Crystal & Symmetry & System & Theory & Remark & Result \\
\hline
Cr2S2IBr & Pmm2 & - & ML-r2SCAN+rVV10 & - & effective hole mass 0.66 m₀ \\
KEuS2 & R-3m & Eu and K on each other's sites, charge: 0 & ML-r2SCAN+rVV10 & - & antisite pair formation energy (nearby sites) 0.71 eV \\
orthorhombic Cd2 S1 Se2 Zn1 & Cmc2$_{1}$ & Gd substitutional on Cd, in the growth regime where the defect forms most readily & ML-r2SCAN+rVV10 with HSE06 band edges & further charges may be stable & formation energy with the Fermi level at midgap 0.44 eV \\
Cs2In3Hg3Bi2 & P-4 & - & ML-r2SCAN+rVV10 & - & plasma frequency 2.78 eV \\
monoclinic Bi9 Sc1 & Cm & - & ML-r2SCAN+rVV10 & - & plasma frequency 2.32 eV \\
amorphous Ge14As8S78 & - & - & ML-r2SCAN+rVV10 & a learned potential made the glass & E$_{form}$ -0.09 eV per atom \\
orthorhombic Al2 O6 P1 Sb1 & Pnma & - & ML-r2SCAN+U & without LO-TO splitting & highest optical phonon frequency at Γ 1157 cm-1 \\
orthorhombic In1 K1 Se4 Si1 & Cmcm & - & ML-r2SCAN+rVV10 & - & effective hole mass 1.02 m₀ \\
Ca10Sc6Ge9 & R-3m & - & ML-r2SCAN & - & bulk modulus K 49.1 GPa \\
Sc2ZrCu6 & P6/mmm & neutral Sc vacancy, Sc-rich & ML-r2SCAN & - & formation enthalpy 2.70 eV \\
rhombohedral Hf2 O8 Sr3 (0001) & R-3m & - & ML-r2SCAN & - & r2SCAN E$_{ad}$(CH$_{3}$) 0.97 eV \\
Ta$_{3}$Sc/HfSiO$_{4}$ interface & - & - & ML-r2SCAN & a learned potential made the glass & unrelaxed work of separation 2.84 J/m² \\
monolayer BiOBr on a MoSi$_{2}$(110) electrode & - & - & ML-r2SCAN+rVV10 & - & unrelaxed work of separation W$_{sep}$ 0.51 J/m² \\
Al0.5625Ga0.4375As0.9375P0.0625/Al0.3125Ga0.6875As0.75Sb0.25 on GaAs(001) & - & - & ML-HSE06+SOC & this method failed a lab check & conduction band offset E$_{c}$(second layer) − E$_{c}$(first layer) 0.00 eV \\
tetragonal Mg4 Pd5 Ti1 (111) & P4/mmm & - & ML-r2SCAN & - & r2SCAN E$_{ad}$(NH$_{2}$) -1.20 eV \\
Zr$_{3}$Si$_{2}$/BP(110) & - & - & ML-r2SCAN & - & interface energy E$_{int}$ 1.05 J/m² \\
β-AlGa$_{0.75}$In$_{0.25}$O$_{3}$/β-Al$_{1.25}$In$_{0.5}$Ga$_{0.25}$O$_{3}$ (substrate: β-Al$_{0.75}$In$_{0.5}$Ga$_{0.75}$O$_{3}$(010)) & - & - & an ML model of a dielectric-dependent hybrid+SOC & this method failed a lab check & conduction band offset E$_{c}$(second layer) − E$_{c}$(first layer) -0.16 eV \\
amorphous Si55Mg30Ti15 oxide & - & - & ML-r2SCAN with HSE06's shift & a learned potential made the glass; this method failed a lab check & estimated Tauc band gap 4.53 eV \\
monoclinic Be3 Cs4 O5 & C2/c & - & ML-HSE06 & - & estimated bandgap energy 4.58 eV \\
amorphous iron-cobalt-boron (43 at.% Fe, 41 at.% Co and 16 at.% B) & - & - & ML-r2SCAN & a learned potential made the glass; the modulus is about 15% above a fully relaxed glass's & tensile modulus 171 GPa \\
monoclinic zinc pyrovanadate & C2/c & F substitutional on O, in the growth regime where the defect forms most readily & ML-r2SCAN with HSE06 band edges & further charges may be stable & formation energy with the Fermi level at midgap -0.07 eV \\
FrMgPO₄·6H₂O & No. 216 & - & ML-r2SCAN & - & effective hole mass 14.5 m₀ \\
rhombohedral titanium disulphide & R-3m & H interstitial & an ML model of the study of a defect (r2SCAN+rVV10, against HSE06's band edges) & further charges may be stable & defect formation energy at mid-gap under the most favorable growth conditions 0.76 eV \\
Ni$_{3}$Se$_{2}$(01-12)/Y$_{2}$Si$_{2}$O$_{7}$(110) interface & - & - & ML-r2SCAN+rVV10 & this method failed a lab check & separation work 0.59 J/m² \\